Properties predicted by machine learning:

ML-r²SCAN gives K3Hg4F12 (space group #204) (remark: without LO-TO splitting) a top optical phonon of 418 cm-1.

ML-r²SCAN predicts that SrY2Zn2As2O3 (space group #193) (remark: without LO-TO splitting) has a top optical phonon of 567 cm-1.

ML-r2SCAN+U predicts that CaMgCrF7 (space group #12) (remark: without LO-TO splitting) has a top optical phonon of 628 cm-1.

ML-r2SCAN+U predicts that SrAl3FeAg3O14 (space group P21/c) (remark: without LO-TO splitting) has a top optical phonon of 835 cm-1.

ML-r²SCAN predicts that LiBF4 (space group #152) (remark: without LO-TO splitting) has a top optical phonon of 1134 cm-1.

ML-r²SCAN gives Ba2NdNbO6 (space group #225) (remark: without LO-TO splitting) a top optical phonon of 807 cm-1.

ML-HSE06 gives Cd4Al6O12Se (space group #4) (remark: without LO-TO splitting) a top optical phonon of 877 cm-1.

ML-r²SCAN predicts that V2SnN (space group #194) (remark: without LO-TO splitting) has a top optical phonon of 562 cm-1.

ML-PBEsol+U predicts that Y6In2Ga6Co3O24 (space group Fd-3m) (remark: without LO-TO splitting) has a top optical phonon of 696 cm-1.

ML-r²SCAN gives Sr2Ho(BO3)2I (space group #131) (remark: without LO-TO splitting) a top optical phonon of 1405 cm-1.

ML-r²SCAN gives Li5YPd2S2O14 (space group #119) (remark: without LO-TO splitting) a top optical phonon of 1102 cm-1.

ML-HSE06 predicts that Ir2O3 (space group #167) (remark: without LO-TO splitting) has a top optical phonon of 693 cm-1.

ML-r²SCAN gives scheelite-type RbIO4 (remark: without LO-TO splitting) a top optical phonon of 866 cm-1.

ML-r²SCAN predicts that TiMoNi6 (space group #25) (remark: without LO-TO splitting) has a top optical phonon of 295 cm-1.

ML-r2SCAN+U gives Cu6PtO8 (space group #2) (remark: without LO-TO splitting) a top optical phonon of 628 cm-1.

ML-r²SCAN predicts that AlAsO4 (space group I-4) (remark: without LO-TO splitting) has a top optical phonon of 976 cm-1.

ML-r²SCAN predicts that Ta3Cu2NiPd2 (space group #59) (remark: without LO-TO splitting) has a top optical phonon of 246 cm-1.

ML-r²SCAN predicts that RbGaH2AsO4F3 (space group C2/c) (remark: without LO-TO splitting) has a top optical phonon of 3355 cm-1.

ML-r2SCAN+U gives RbBa2Cr2F11 (space group #139) (remark: without LO-TO splitting) a top optical phonon of 610 cm-1.

ML-r2SCAN+rVV10 predicts that BaSiAg2Se2S (space group #58) (remark: without LO-TO splitting) has a top optical phonon of 524 cm-1.

ML-r²SCAN predicts that Na4In3BiS8 (space group #194) (remark: without LO-TO splitting) has a top optical phonon of 312 cm-1.

ML-r2SCAN+U predicts that Cr2Sb3P3O18 (space group #146) (remark: without LO-TO splitting) has a top optical phonon of 1115 cm-1.

ML-r2SCAN+U gives Na2Ca2Os2O9 (space group #2) (remark: without LO-TO splitting) a top optical phonon of 822 cm-1.

ML-r²SCAN gives Er3SbO3 (space group #12) (remark: without LO-TO splitting) a top optical phonon of 570 cm-1.

ML-r2SCANh gives Cd8I13Br3 (space group #44) (remark: without LO-TO splitting) a top optical phonon of 179 cm-1.

ML-r2SCAN+rVV10 predicts that Sr9Ca3Al8Sb16 (space group #95) (remark: without LO-TO splitting) has a top optical phonon of 333 cm-1.

ML-r2SCAN+rVV10 predicts that CsYS2 (space group #166) (remark: without LO-TO splitting) has a top optical phonon of 286 cm-1.

ML-r2SCAN+rVV10 predicts that Sc2NbFe3Ni3Ge2As (space group Pmmm) (remark: without LO-TO splitting) has a top optical phonon of 316 cm-1.

ML-r²SCAN gives Zn2MoO4(SO3) (space group #4) (remark: without LO-TO splitting) a top optical phonon of 1129 cm-1.

ML-r²SCAN predicts that Zn3PdO2(BO3)2 (space group P1) (remark: without LO-TO splitting) has a top optical phonon of 1434 cm-1.

ML-HSE06 predicts that Zr2Se3SO16 (space group #58) (remark: without LO-TO splitting) has a top optical phonon of 1197 cm-1.

ML-r2SCAN+rVV10 predicts that Ba6Ca6Mg6Ta3Bi5O13 (space group #6) (remark: without LO-TO splitting) has a top optical phonon of 644 cm-1.